| Compound | Symmetry | System | Method | Result |
|---|---|---|---|---|
| RuP2S2 | P3m1, No. 156 | temperature: 300 | ML-r2SCAN+rVV10 | κ_L (avg., isotopically pure, 300 K, r2SCAN-BTE) 47 W m⁻¹ K⁻¹ |
| BaLaMnSnO6 | Cm, No. 8 | T/K = 300 | ML-r2SCAN+U | κ_lat without phonon-isotope scattering 3.5 W m⁻¹ K⁻¹ |
| Mg15SnSe8S8 | Fmm2, No. 42 | - | ML-DFT (r2SCAN) | κ_L (avg., isotopically pure, 300 K, r2SCAN-BTE) 5.4 W m⁻¹ K⁻¹ |
| Pd3P2Se6S2 | P-3m1 | at 300 K | ML-r2SCAN+rVV10 | κ_lat without phonon-isotope scattering 1.55 W m⁻¹ K⁻¹ |
| KAg3O2 | Ibam, No. 72 | T/K = 300 | ML-DFT (r2SCAN) | κ_lat without phonon-isotope scattering 1.47 W m⁻¹ K⁻¹ |
| ScTa3Ni2O12 | P1, No. 1 | T/K = 300 | ML-r2SCAN+rVV10 | κ_lat without phonon-isotope scattering 5.3 W m⁻¹ K⁻¹ |
| CsSmZnTe3 | Cmcm, No. 63 | - | ML-r2SCAN+rVV10 | κ_L (avg., isotopically pure, 300 K, r2SCAN-BTE) 1.00 W m⁻¹ K⁻¹ |
| Mg3Cr2S6 | P-31c, No. 163 | T/K = 300 | ML-DFT (r2SCAN) | κ_lat without phonon-isotope scattering 5.1 W m⁻¹ K⁻¹ |
| Ra4OF6 | P42/nmc, No. 137 | - | ML-DFT (r2SCAN) | κ_L (avg., isotopically pure, 300 K, r2SCAN-BTE) 3.4 W m⁻¹ K⁻¹ |
| C12H9BrN2O | P-1 | at 300 K | ML-DFT (r2SCAN) | κ_lat without phonon-isotope scattering 1.55 W m⁻¹ K⁻¹ |
| La4B2S6O3 | P-3m1 | temperature: 300 | ML-DFT (r2SCAN) | κ_L (avg., isotopically pure, 300 K, r2SCAN-BTE) 1.59 W m⁻¹ K⁻¹ |
| Cs3GeSe3 | C2/m, No. 12 | T/K = 300 | ML-DFT (r2SCAN) | κ_lat without phonon-isotope scattering 0.36 W m⁻¹ K⁻¹ |
| Ti2Te9P4S3 | Fdd2, No. 43 | T/K = 300 | ML-DFT (r2SCAN) | κ_lat without phonon-isotope scattering 0.86 W m⁻¹ K⁻¹ |
| Cd2TiO4 | Fd-3m | at 300 K | ML-DFT (r2SCAN) | κ_lat without phonon-isotope scattering 8.4 W m⁻¹ K⁻¹ |
| Zn3PoTe2 | Imm2 | - | ML-r2SCAN+rVV10 | κ_L (avg., isotopically pure, 300 K, r2SCAN-BTE) 9.8 W m⁻¹ K⁻¹ |
| CdGeAsP | I212121, No. 24 | T/K = 300 | ML-r2SCAN+rVV10 | κ_lat without phonon-isotope scattering 8.5 W m⁻¹ K⁻¹ |
| RbAu3S2 | P-3m1, No. 164 | T/K = 300 | ML-r2SCAN+rVV10 | κ_lat without phonon-isotope scattering 0.54 W m⁻¹ K⁻¹ |
| TiAg4Ge12Se9S8 | C2, No. 5 | T/K = 300 | ML-DFT (r2SCAN) | κ_lat without phonon-isotope scattering 0.69 W m⁻¹ K⁻¹ |
| CsCuMo3O10 | Pnma, No. 62 | T/K = 300 | ML-r2SCAN+U | κ_lat without phonon-isotope scattering 1.16 W m⁻¹ K⁻¹ |
| LaBS3 | Pna21, No. 33 | - | ML-DFT (r2SCAN) | κ_L (avg., isotopically pure, 300 K, r2SCAN-BTE) 1.61 W m⁻¹ K⁻¹ |
| Tl2Ba2Mg11Nd2F34 | P-1 | - | ML-DFT (r2SCAN) | κ_L (avg., isotopically pure, 300 K, r2SCAN-BTE) 1.22 W m⁻¹ K⁻¹ |
| Ca3Er6H6C4O18 | Pnma | at 300 K | ML-DFT (r2SCAN) | κ_lat without phonon-isotope scattering 1.68 W m⁻¹ K⁻¹ |
| CoC4O7 | Cmcm | at 300 K | ML-r2SCAN+U | κ_lat without phonon-isotope scattering 3.5 W m⁻¹ K⁻¹ |
| Sc3VP2O12 | C2/c | at 300 K | ML-DFT (r2SCAN) | κ_lat without phonon-isotope scattering 3.8 W m⁻¹ K⁻¹ |
| SnPb3Te4 | R-3m | temperature: 300 | ML-r2SCAN+rVV10 | κ_L (avg., isotopically pure, 300 K, r2SCAN-BTE) 0.98 W m⁻¹ K⁻¹ |
| Ga2GeTe3 | R3m | - | ML-DFT (r2SCAN) | κ_L (avg., isotopically pure, 300 K, r2SCAN-BTE) 5.7 W m⁻¹ K⁻¹ |
| Ag2CdSiTe4 | I-42m, No. 121 | temperature: 300 | ML-r2SCAN+rVV10 | κ_L (avg., isotopically pure, 300 K, r2SCAN-BTE) 0.80 W m⁻¹ K⁻¹ |
| Sr2PtTe | Fm-3m, No. 225 | T/K = 300 | ML-DFT (r2SCAN) | κ_lat without phonon-isotope scattering 1.48 W m⁻¹ K⁻¹ |
| Ga4Se3S | Cm, No. 8 | temperature: 300 | ML-r2SCAN+rVV10 | κ_L (avg., isotopically pure, 300 K, r2SCAN-BTE) 15.5 W m⁻¹ K⁻¹ |
| Cu2HfS3 | Pnnm, No. 58 | temperature: 300 | ML-DFT (r2SCAN) | κ_L (avg., isotopically pure, 300 K, r2SCAN-BTE) 1.55 W m⁻¹ K⁻¹ |
| KFeVS3 | P21/m, No. 11 | T/K = 300 | ML-r2SCAN+rVV10 | κ_lat without phonon-isotope scattering 2.75 W m⁻¹ K⁻¹ |
| Ni2Rh2O5 | P1, No. 1 | T/K = 300 | ML-r2SCAN+U | κ_lat without phonon-isotope scattering 15.1 W m⁻¹ K⁻¹ |